Formula & Method & Remark & CBO (K0.5Na0.5SbO3 − LaSc0.5Lu0.5O3) [eV] \\
\hline
LaScxLu1−xO3 (x = 0.5)–KxNa1−xSbO3 (x = 0.5) heterointerface grown on KTaO3(001) & an ML model of a dielectric-dependent hybrid + SOC & this method failed a lab check & -4.04 \\